a-TiTaOx (Ti:Ta = 66:34) by ML-r2SCAN+rVV10 (remark: a learned potential made the glass) => formation energy -3.19 eV atom⁻¹
amorphous Hf40Sr25Al22Zr13 oxide by ML-r2SCAN+rVV10 (remark: a learned potential made the glass) => formation energy -3.54 eV atom⁻¹
a-Ga–As–Te (33 at.% Ga, 32 at.% As and 35 at.% Te) by ML-r2SCAN+rVV10 (remark: a learned potential made the glass) => formation energy -0.17 eV atom⁻¹
a-HfGaTiOx (Hf:Ga:Ti = 70:23:7) by ML-r2SCAN+rVV10 (remark: a learned potential made the glass) => formation energy -3.36 eV atom⁻¹
amorphous Si57Y37Ca6 oxide by ML-r2SCAN+rVV10 (remark: a learned potential made the glass) => formation energy -3.34 eV atom⁻¹
amorphous Fe74Ta26 oxide by ML-r2SCAN+rVV10 (remark: a learned potential made the glass) => formation energy -2.40 eV atom⁻¹
W–Al–B metallic glass (83 at.% W, 3 at.% Al and 14 at.% B) by ML-r2SCAN (remark: a learned potential made the glass) => formation energy 0.27 eV atom⁻¹
a-Ge–Te (9 at.% Ge and 91 at.% Te) by ML-r2SCAN+rVV10 (remark: a learned potential made the glass) => formation energy 0.11 eV atom⁻¹
a-ZnGaSiInOx (Zn:Ga:Si:In = 39:28:20:13) by ML-r2SCAN+rVV10 (remark: a learned potential made the glass) => formation energy -2.06 eV atom⁻¹
W–Mn–B metallic glass (41 at.% W, 21 at.% Mn and 38 at.% B) by ML-r2SCAN (remark: a learned potential made the glass) => formation energy 0.04 eV atom⁻¹
a-SiNaBOx (Si:Na:B = 55:34:11) by ML-r2SCAN+rVV10 (remark: a learned potential made the glass) => formation energy -2.75 eV atom⁻¹
amorphous sodium lithium oxide (Li/(Na+Li) = 0.35) by ML-r2SCAN+rVV10 (remark: a learned potential made the glass) => formation energy -1.72 eV atom⁻¹
a-Mg–Te–Se (12 at.% Mg, 17 at.% Te and 71 at.% Se) by ML-r2SCAN+rVV10 (remark: a learned potential made the glass) => formation energy -0.13 eV atom⁻¹
a-W–B–N (72 at.% W, 3 at.% B and 25 at.% N) by ML-r2SCAN (remark: a learned potential made the glass) => formation energy 0.14 eV atom⁻¹
a-AlSiScPOx (Al:Si:Sc:P = 50:31:12:7) by ML-r2SCAN+rVV10 (remark: a learned potential made the glass) => formation energy -3.13 eV atom⁻¹
a-AlTaOx (Al:Ta = 71:29) by ML-r2SCAN+rVV10 (remark: a learned potential made the glass) => formation energy -3.15 eV atom⁻¹
a-SiTiCaPOx (Si:Ti:Ca:P = 70:12:11:7) by ML-r2SCAN+rVV10 (remark: a learned potential made the glass) => formation energy -3.00 eV atom⁻¹
Fe–Ba–W metallic glass (63 at.% Fe, 22 at.% Ba and 15 at.% W) by ML-r2SCAN (remark: a learned potential made the glass) => formation energy 0.29 eV atom⁻¹
a-Al-Hf-O-N (cation ratio Al:Hf = 60:40, N/(N+O) = 0.5) by ML-r2SCAN+rVV10 (remark: a learned potential made the glass) => formation energy -2.41 eV atom⁻¹
Fe–Co–B metallic glass (66 at.% Fe, 11 at.% Co and 23 at.% B) by ML-r2SCAN (remark: a learned potential made the glass) => formation energy 0.01 eV atom⁻¹
a-Sn–In–Sb (25 at.% Sn, 20 at.% In and 55 at.% Sb) by ML-r2SCAN+rVV10 (remark: a learned potential made the glass) => formation energy 0.04 eV atom⁻¹
amorphous Ba43Sr41Ge16 oxide by ML-r2SCAN+rVV10 (remark: a learned potential made the glass) => formation energy -2.79 eV atom⁻¹
amorphous Ge85Si10Ta5 oxide by ML-r2SCAN+rVV10 (remark: a learned potential made the glass) => formation energy -1.91 eV atom⁻¹
Fe–La–Zr metallic glass (48 at.% Fe, 37 at.% La and 15 at.% Zr) by ML-r2SCAN (remark: a learned potential made the glass) => formation energy 0.14 eV atom⁻¹